Learned estimates of DFT results for materials that may not exist (not first-principles results):

## hexagonal thorium vanadium copper sulfide (ThV3Cu9S13) (P6_3mc, #186), T/K = 300
ML-DFT (r2SCAN) results
median mean free path of heat carriers: 65 nm